orthorhombic ScAu$_{3}$B$_{2}$ (Imma) by ML-DFT (r2SCAN) → plasma frequency 4.2 eV
amorphous Si45O22C33 at 1.954 g/cm³ by ML-r2SCAN+rVV10 (remark: a learned potential made the glass) → formation energy per atom (E$_{form}$) -0.5 eV per atom
monoclinic Co$_{3}$Te$_{4}$ (Cm), (110) surface plane by ML-DFT (r2SCAN) → E$_{vac}$ − E$_{F}$ 4.9 eV
Ga$_{0.75}$Sn$_{0.13}$Zn$_{0.06}$Mg$_{0.06}$O$_{1.505}$ glass by ML-DFT (r2SCAN) (remark: a learned potential made the glass) → static k value 12
amorphous Hf58Ba32Bi10 oxide by ML-r2SCAN+rVV10 (remark: a learned potential made the glass) → E 76 GPa
YMg2Sb2 (P-3m1), (01-11) surface by ML-RPBE → energy of adsorption of OH (GGA-RPBE) -1.6 eV
monoclinic EuYSi$_{2}$O$_{7}$ (C2/m) by ML-DFT (r2SCAN) → electron effective mass 22 mₑ
interface between Ru(0001) and ZrSi$_{2}$(111) by ML-r2SCAN+rVV10 (remark: this method failed a lab check) → interfacial work of separation 4.2 J m⁻²
scheelite-type rubidium perrhenate, oxygen vacancy by ML-r2SCAN with HSE06 band edges (remark: further charges may be stable) → ε(0/+) − E$_{v}$ 2.8 eV
monoclinic ordered CaI$_{0.5}$Cl$_{1.5}$ (C2/m), (001) surface plane, from the bulk band edges by ML-hybrid DFT (HSE06) → ionization potential 7.8 eV
SrSi2Sn2 (I4/mmm), (001) surface by ML-DFT (r2SCAN) → E$_{vac}$ − E$_{F}$ 3.9 eV
CdTe$_{0.9375}$Se$_{0.0625}$/Zn$_{0.5625}$Hg$_{0.4375}$Te heterostructure, pseudomorphic on CdTe(110) by ML-HSE06 + SOC (remark: this method failed a lab check) → band offset VBM(CdSe$_{0.0625}$Te$_{0.9375}$) − VBM(Hg$_{0.4375}$Zn$_{0.5625}$Te) -0.3 eV
Mg$_{0.72}$Y$_{0.13}$Si$_{0.09}$Sc$_{0.06}$O$_{1.185}$ glass by ML-DFT (r2SCAN) (remark: a learned potential made the glass) → predicted E$_{g}$ including tail states 3.7 eV
NiW2O6 (C2/m) by ML-hybrid DFT (HSE06) → high-frequency dielectric constant ε$_{∞}$ 6.1
monoclinic Be$_{3}$TeS$_{2}$ (Cc), tellurium interstitial, Δμ at the growth limit of lowest defect ΔH$_{f}$ by ML-r2SCAN with HSE06 band edges (remark: further charges may be stable) → midgap formation energy 5.0 eV
monoclinic BaAl$_{7}$BCN$_{10}$ (Cm) by ML-DFT (r2SCAN) → ε$_{elec}$ from r2SCAN 4.4